Machine-learning estimates, not calculations

At the ML-predicted r2SCAN+rVV10 level, LaNbO4(010) with a Rh(111) overlayer (remark: this method failed a lab check: work of separation) shows a W_sep of 1.12 J m⁻².